At the ML-r2SCAN+rVV10 with HSE06 band edges level, a Cl interstitial in Ruddlesden-Popper rubidium tetrachlorocadmate (remark: further charges may be stable) shows a transition level ε(1-/0) measured from the VBM of 1.45 eV. At the ML-hybrid DFT (HSE06) level, a Mg substitutional on Al in AlY₃O₆ (Cmc2₁, orthorhombic) (remark: further charges may be stable) shows a transition level ε(1-/0) measured from the VBM of 0.77 eV. At the ML-DD-RSH-CAM level, Li on Ca's site in CaSiN2 (Pbca) (remark: further charges may be stable) shows a transition level ε(1-/0) measured from the VBM of 0.82 eV. According to ML-r2SCAN with HSE06 band edges, a P vacancy defect in LiP₃ (Pmn2₁, orthorhombic) (remark: further charges may be stable) has a transition level ε(1-/0) measured from the VBM of 1.00 eV. According to ML-hybrid DFT (HSE06), a Ge substitutional on Cd in Cd₅Te₄S (R3m, rhombohedral) (remark: further charges may be stable) has a transition level ε(1-/0) measured from the VBM of 1.36 eV. According to ML-r2SCAN+rVV10 with HSE06 band edges, N on S's site in BiCuMgS3 (P21/m) (remark: further charges may be stable) has a transition level ε(1-/0) measured from the VBM of 0.01 eV. According to ML-hybrid DFT (HSE06), an Al substitutional on Hf in HfRbF₅ (Cmce, orthorhombic) (remark: further charges may be stable) has a transition level ε(1-/0) measured from the VBM of 1.83 eV. According to ML-hybrid DFT (HSE06), a Mg substitutional on Ga in GaP (gallium monophosphide) (P6₃mc, hexagonal) (remark: further charges may be stable) has a transition level ε(1-/0) measured from the VBM of 0.06 eV. According to ML-hybrid DFT (HSE06), a C substitutional on O in LiNbO₃ (lithium metaniobate) (R-3, rhombohedral) (remark: further charges may be stable) has a transition level ε(1-/0) measured from the VBM of 3.36 eV. According to ML-r2SCAN with HSE06 band edges, antisite Be on the Si sublattice in BeCu₂SiS₄ (Pmn2₁, orthorhombic) (remark: further charges may be stable) has a transition level ε(1-/0) measured from the VBM of 0.30 eV. At the ML-hybrid DFT (HSE06) level, Li on Sr's site in Sr2Sn (Pnma) (remark: further charges may be stable) shows a transition level ε(1-/0) measured from the VBM of 0.00 eV. According to ML-hybrid DFT (HSE06), antisite Ta on the Fe sublattice in TaFeSr₂O₆ (I4/m, tetragonal) (remark: further charges may be stable) has a transition level ε(1-/0) measured from the VBM of 3.73 eV. According to ML-hybrid DFT (HSE06), a Sn substitutional on In in InPO₄ (indium orthophosphate) (Cmcm, orthorhombic) (remark: further charges may be stable) has a transition level ε(1-/0) measured from the VBM of 3.90 eV. At the ML-r2SCAN with HSE06 band edges level, a Si substitutional on Sn in Sn₂TiO₄ (P4₂/mbc, tetragonal) (remark: further charges may be stable) shows a transition level ε(1-/0) measured from the VBM of 1.56 eV. According to ML-hybrid DFT (HSE06), a Zr substitutional on Er in ErNaO₂ (C2/c, monoclinic) (remark: further charges may be stable; 4f levels left out) has a transition level ε(1-/0) measured from the VBM of 5.78 eV. At the ML-hybrid DFT (HSE06) level, a Li substitutional on Cd in CdAg₂SiSe₂S₂ (C2, monoclinic) (remark: further charges may be stable) shows a transition level ε(1-/0) measured from the VBM of 0.08 eV. According to ML-r2SCAN with HSE06 band edges, a K substitutional on Ba in Sc₂BaSi₃O₁₀ (P2₁/m, monoclinic) (remark: further charges may be stable) has a transition level ε(1-/0) measured from the VBM of 1.39 eV. According to ML-hybrid DFT (HSE06), a vanadium substitutional on Na in SnCaNaK (F-43m, cubic) (remark: further charges may be stable) has a transition level ε(1-/0) measured from the VBM of 0.83 eV. According to ML-hybrid DFT (HSE06), a Ge substitutional on Al in Al₂CuAgTe₄ (I-42m, tetragonal) (remark: further charges may be stable) has a transition level ε(1-/0) measured from the VBM of 0.93 eV. At the ML-r2SCAN with HSE06 band edges level, an Al substitutional on Si in BaSiF₆ (barium silicofluoride) (R-3m, rhombohedral) (remark: further charges may be stable) shows a transition level ε(1-/0) measured from the VBM of 2.59 eV. At the ML-r2SCAN+rVV10 with HSE06 band edges level, a S vacancy defect in WS₂ (tungsten(IV) sulfide) (P6₃/mmc, hexagonal) (remark: further charges may be stable) shows a transition level ε(1-/0) measured from the VBM of 1.17 eV. At the ML-DD-RSH-CAM level, a vanadium vacancy defect in VMg₂GdN₄ (Pmn2₁, orthorhombic) (remark: further charges may be stable) shows a transition level ε(1-/0) measured from the VBM of 3.01 eV. According to ML-r2SCAN+rVV10 with HSE06 band edges, Li on Sr's site in Sr3GeO (Pnma) (remark: further charges may be stable) has a transition level ε(1-/0) measured from the VBM of 0.00 eV. At the ML-hybrid DFT (HSE06) level, a F substitutional on O in GaCu₂O₂N (Cmc2₁, orthorhombic) (remark: further charges may be stable) shows a transition level ε(1-/0) measured from the VBM of 1.76 eV. At the ML-hybrid DFT (HSE06) level, a Cr substitutional on Bi in Bi₂TeSe₂ (R-3m, rhombohedral) (remark: further charges may be stable) shows a transition level ε(1-/0) measured from the VBM of 0.70 eV. At the ML-hybrid DFT (HSE06) level, antisite S on the Zn sublattice in ZnCu₄Ge₂S₇ (Cc, monoclinic) (remark: further charges may be stable) shows a transition level ε(1-/0) measured from the VBM of 0.78 eV. At the ML-r2SCAN+rVV10 with HSE06 band edges level, a Np substitutional on I in BiI₃ (bismuth(III) iodide) (R-3, rhombohedral) (remark: further charges may be stable) shows a transition level ε(1-/0) measured from the VBM of 1.86 eV. At the ML-r2SCAN with HSE06 band edges level, a P vacancy defect in InRb₆P₃ (P1, triclinic) (remark: further charges may be stable) shows a transition level ε(1-/0) measured from the VBM of 1.39 eV. According to ML-hybrid DFT (HSE06), a Ga substitutional on La in LaSrSbTe (R3m, rhombohedral) (remark: further charges may be stable) has a transition level ε(1-/0) measured from the VBM of 0.84 eV. According to ML-r2SCAN+rVV10 with HSE06 band edges, an O substitutional on As in Ga₃CuAs₂Te₂ (P-4m2, tetragonal) (remark: further charges may be stable) has a transition level ε(1-/0) measured from the VBM of 0.44 eV. According to ML-DFT (r2SCAN), an Y substitutional on Si in SiO₂ (silicon(IV) oxide) (P3₂21, trigonal) (remark: further charges may be stable) has a transition level ε(1-/0) measured from the VBM of 2.31 eV. At the ML-r2SCAN with HSE06 band edges level, an Ag substitutional on O in NaAcSe₂O₈ (P-1, triclinic) (remark: further charges may be stable) shows a transition level ε(1-/0) measured from the VBM of 3.75 eV.